These calculated values have been blurred a little, so none is exact

| Crystal | Symmetry | Case | Method | Remark | Result |
|---|---|---|---|---|---|
| hexagonal BN | - | V_N-Al_B complex | approximate HSE06 hybrid DFT | Al_B–v_N(-1) has rearranged away from the named sites | acceptor ionization energy (0/-1) 4.12 eV |
| monoclinic HfO2 | - | N_O-Lu_Hf complex | approximate HSE06 hybrid DFT | the host may rearrange around Lu_Hf–N_O(+3); the host may rearrange around Lu_Hf–N_O(+2) | (+3/+2) charge transition level below the CBM 4.25 eV |
| cubic diamond (C) | - | Sn_C-Be_C complex | approximate HSE06 hybrid DFT | - | binding energy (Be_C^• + Sn_C^× → (Be_C–Sn_C)^•, energy cost of separating the pair) 5.8 eV |
| monoclinic ZrO2 | P21/c, no. 14 | C_O-Al_Zr complex | approximate HSE06 hybrid DFT | - | binding energy (EF at the CBM, energy cost of separating the pair) -0.67 eV |
| ZrHfO4 | Pc, no. 7 | N_O-F_O complex, an ordered alloy | approximate HSE06 hybrid DFT | - | binding energy (neutral pair from neutral constituents, energy cost of separating the pair) 3.66 eV |
| rhombohedral LaAlO3 | R-3c | N on O's site next to interstitial H | approximate HSE06 hybrid DFT | - | binding energy (EF at the VBM, energy cost of separating the pair) -0.6 eV |
| cassiterite (SnO2) | - | V_O-Zn_Sn complex | approximate HSE06 hybrid DFT | - | binding energy (Zn_Sn′ + V_O^•• → (Zn_Sn–V_O)^•, energy cost of separating the pair) 1.83 eV |
| w-AlN | - | Y_Al-Ti_Al complex | approximate HSE06 hybrid DFT | - | binding energy (Ti_Al^• + Y_Al^× → (Ti_Al–Y_Al)^•, energy cost of separating the pair) -0.11 eV |
| ZB GaAs | - | Se_As-C_As complex | approximate HSE06 hybrid DFT | - | binding energy (neutral pair from neutral constituents, energy cost of separating the pair) 1.92 eV |
| fcc Ag | - | V_Ag-mediated Co_Ag diffusion | approximate r2SCAN meta-GGA | - | 3D migration barrier 0.49 eV |
| monoclinic Ga2O3 | - | Li_Ga-Hf_Ga complex | approximate HSE06 hybrid DFT | - | binding energy (neutral pair from neutral constituents, energy cost of separating the pair) 3.38 eV |
| orthorhombic NiSi | - | V_Si-mediated As_Si diffusion | approximate r2SCAN meta-GGA | - | migration barrier height along [0 1 0] 1.24 eV |